Estimates, from a fitted model

# ML-estimated linear thermal expansion coefficient [ppm/K]; ML-estimated highest Γ-point phonon frequency [cm⁻¹]
Mn₂HfB₂Rh₅ | 10 493
Sm₀.₈Nd₁.₂Ge₂Cd | 13 221
Y(BO2)3 | 7.9 1390
Er₃HoCa₄S₁₀ | 11 351
K₀.₉₉Fe₀.₈₄Ni₀.₁₆O₂ | 14 716
Ga₆P | 15 328
R-3m Na0.98Fe0.76Ni0.24O2 | 11 591
HgCa₂N₂ | 14 656
GaRb₃I₂ | 37 142
CrAsS | 12 383
MoMn₅C₆ | 9 828
Os₀.₉₅Rh₀.₀₅ | 5.2 232
Sm₀.₉Nd₀.₁ | 13 126
Co₃As₂O₈ | 11 905
Ba2ScCoPO3 | 13 619
CaSn4 | 19 164